a-Ge0.82Ta0.11Y0.07O1.347N0.449 / ML-DFT-r2SCAN (remark: a learned potential made the glass) / formation energy -1.9 eV/atom